Surrogate-model predictions

Calculations on Pm-3n Nb3Sn(110) on Pm-3m LaPd3(111) with ML-predicted r²SCAN+rVV10 yield a work of separation of 3.2 J/m². Calculations on Pm-3m TmIn3(110) on I4/mmm In(001) with ML-predicted r²SCAN+rVV10 yield a work of separation of 1.4 J/m². Calculations on a film of TiAl (101) on Ti₃InN (100) with ML-predicted r²SCAN+rVV10 yield a work of separation of 3.3 J/m². Calculations on a film of MoC (112̄0) on ScAlN₂ (110) [wurtzite (10-10)] with ML-predicted r²SCAN+rVV10 (remark: this method failed a lab check: work of separation) yield a work of separation of 3.5 J/m². Calculations on a film of Au (111) on Ge₄As₂Te₇ (0001) with ML-predicted r²SCAN+rVV10 (remark: this method failed a lab check: work of separation) yield a work of separation of 0.8 J/m². With ML-predicted r²SCAN+rVV10, we obtain for a film of AuZn (110) on SrBi₂O₄ (100) (remark: this method failed a lab check: work of separation) a work of separation of 0.7 J/m². With ML-predicted r²SCAN+rVV10, we obtain for a film of Ag₃Sn (001) on NiS (101̄1) a work of separation of 1.4 J/m². With ML-predicted r²SCAN+rVV10, we obtain for a film of Fe (110) on Rb₂PtS₂ (011) (remark: this method failed a lab check: work of separation) a work of separation of 0.5 J/m². Calculations on a film of HfSiO₄ (100) on BP (110) with ML-predicted r²SCAN+rVV10 yield a work of separation of 0.6 J/m². Calculations on the Pb (111)–lithium niobate-type LiNbO₃ (112̄0) interface with ML-predicted r²SCAN+rVV10 (remark: this method failed a lab check: a work of adhesion's change between two substrates) yield a work of separation of 0.4 J/m². Calculations on a film of Zr₂InN (0001) on CrB (010) with ML-predicted r²SCAN+rVV10 yield a work of separation of 5.1 J/m². Calculations on a film of NbTe₄ (100) on ScNi₂ (110) with ML-predicted r²SCAN+rVV10 yield a work of separation of 2.3 J/m². Calculations on a film of V₃B₄ (112) on LaBi (100) with ML-predicted r²SCAN+rVV10 yield a work of separation of 1.7 J/m². Calculations on Fm-3m VH2(111) on P-6m2 WN(0001) with ML-predicted r²SCAN+rVV10 yield a work of separation of 5.2 J/m². With ML-predicted r²SCAN+rVV10, we obtain for Pm-3m NiAl(110) on C2/m TaSb2(001) a work of separation of 2.8 J/m². Calculations on a film of Cr₂AlC (0001) on Mg₂GeO₄ (111) with ML-predicted r²SCAN+rVV10 (remark: this method failed a lab check: work of separation) yield a work of separation of 3.4 J/m². With ML-predicted r²SCAN+rVV10, we obtain for a film of VN (100) on BaPbO₃ (121) (remark: this method failed a lab check: work of separation) a work of separation of 3.1 J/m². With ML-predicted r²SCAN+rVV10, we obtain for a film of Hf₃Te₂ (001) on Re (101̄0) a work of separation of 1.4 J/m². Calculations on a film of Ni (111) on Ba₃TiS₅ (001) with ML-predicted r²SCAN+rVV10 (remark: this method failed a lab check: work of separation) yield a work of separation of 1.3 J/m². With ML-predicted r²SCAN+rVV10, we obtain for a film of TbMg (110) on BaPd (010) a work of separation of 1 J/m². With ML-predicted r²SCAN+rVV10, we obtain for a film of Tl (0001) on BaZrO₃ (100) (remark: this method failed a lab check: work of separation) a work of separation of 0.6 J/m². With ML-predicted r²SCAN+rVV10, we obtain for a film of Nb₃Pt (110) on Pd₂Si (101̄0) a work of separation of 4.2 J/m². Calculations on P4/mcc NbTe4(100) on P21/m V2O5(001) with ML-predicted r²SCAN+rVV10 (remark: this method failed a lab check: work of separation) yield a work of separation of 0.5 J/m². With ML-predicted r²SCAN+rVV10, we obtain for Pm-3m FeCo(110) on P21/m TaSe3(001) a work of separation of 2 J/m². With ML-predicted r²SCAN+rVV10, we obtain for a film of Cr₃C (010) on NaHF₂ (011̄2) (remark: this method failed a lab check: work of separation) a work of separation of 0.8 J/m². With ML-predicted r²SCAN+rVV10, we obtain for a film of InBO₃ (101̄1) on rhombohedral Ga₂O₃ (011̄2) a work of separation of 1.3 J/m². Calculations on a film of NbIr (101) on NbP (101) with ML-predicted r²SCAN+rVV10 yield a work of separation of 4.2 J/m². Calculations on a film of FeAs₂ (001) on Mg₃Nb₆O₁₁ (0001) with ML-predicted r²SCAN+rVV10 yield a work of separation of 1.4 J/m². Calculations on a film of LaSe (100) on PtGe₂ (110) with ML-predicted r²SCAN+rVV10 yield a work of separation of 1.7 J/m². With ML-predicted r²SCAN+rVV10, we obtain for a film of Nb₃Te (100) on Si (110) (remark: this method failed a lab check: work of separation) a work of separation of 3.2 J/m². Calculations on a film of LuIr₂ (110) on Cr₂AlC (0001) with ML-predicted r²SCAN+rVV10 yield a work of separation of 4.7 J/m². With ML-predicted r²SCAN+rVV10, we obtain for a film of DyH₂ (110) on cubic GaN (110) (remark: this method failed a lab check: work of separation) a work of separation of 1.9 J/m².